Machine-learning estimates, not calculations

surrogate HSE06 gives O on Si's site next to Pt on Si's site in diamond cubic Si in Fd-3m (remark: shallow levels aren't counted) a position of the -1/-2 level above the VBM of 1.13 eV.

ML-estimated HSE06 predicts that substitutional Zr on the Si site in the first coordination shell of a single S atom replacing O in HfSiO4 in I41/amd (remark: shallow levels aren't counted) has an energy of the 0/-1 transition above the valence band top of 6.34 eV.

ML-predicted HSE06 gives the first-neighbour pair formed by an extra Cu atom between lattice sites and one F atom in place of a host O atom in wurtzite BeO in P63mc (remark: shallow levels aren't counted) a transition level for +3/+2 relative to the VBM of 2.1 eV.

ML-estimated HSE06 gives iron replacing an aluminum atom paired with strontium at an aluminum site in theta-Al2O3 (remark: shallow levels aren't counted) a transition level above valence band (+1/0) of 0.78 eV.

ML-predicted HSE06 gives the nearest-neighbour configuration of Be substituting for Ge and a single W atom replacing Ge in α-quartz GeO2 in P3121 (remark: shallow levels aren't counted) a 0/-1 ionization level above the VBM of 4.43 eV.

surrogate HSE06 predicts that Mn on Al's site next to interstitial N in 2H-AlN (remark: shallow levels aren't counted) has a position of the -1/-2 level above the VBM of 3.85 eV.

ML-predicted HSE06 predicts that a nearest-neighbor pair of a Sn vacancy and Hf on the Sn site in rutile SnO2 in P42/mnm (remark: shallow levels aren't counted) has a location of ε(+1/0) above the valence band edge of 0.83 eV.

estimated HSE06 predicts that As substituting for In and the Cl_O substitutional defect on neighbouring sites in bixbyite In2O3 in Ia-3 (remark: shallow levels aren't counted) has a E(+3/+1) − E_VBM of 1.72 eV.

ML-estimated HSE06 predicts that Si on Ga's site next to a vacancy of N in wurtzite GaN in P63mc (remark: shallow levels aren't counted) has a ε(+1/0) − E_V of 2.63 eV.

ML-estimated HSE06 gives W on Zn's site next to Y on Ga's site in InGaZnO4 in P2/m (an ordered alloy) (remark: shallow levels aren't counted) a location of ε(+3/+2) above the valence band edge of 2.09 eV.

ML-estimated HSE06 gives a nearest-neighbor pair of a Ni atom at an interstitial site and an extra, interstitial Li atom in 4H-SiC (remark: shallow levels aren't counted) a ε(+2/+1) referenced to the valence band edge of 0.45 eV.

ML-predicted HSE06 gives an extra N atom between lattice sites adjacent to substitutional Ta on the Zn site in wurtzite ZnO (remark: shallow levels aren't counted) a E(+2/+1) − E_VBM of 1.93 eV.

surrogate HSE06 gives a single O vacancy and a single N atom replacing O on neighbouring sites in monoclinic HfO2 in P21/c (remark: shallow levels aren't counted) a thermodynamic charge transition level (+7/+6) from the valence band of 0.21 eV.

estimated HSE06 predicts that a Cu_i interstitial next to a Ga interstitial in β-Ga2O3 (remark: shallow levels aren't counted) has a +4/+2 level relative to the VBM of 2.71 eV.

ML-estimated HSE06 gives an empty Si lattice site directly beside Sn substituting for Si in β-Si3N4 (remark: shallow levels aren't counted) a transition level for 0/-1 relative to the VBM of 1.31 eV.

estimated HSE06 gives the Sr_Ti-W_Ti pair in anatase TiO2 (remark: shallow levels aren't counted) a position of the +3/+2 level above the VBM of 0.65 eV.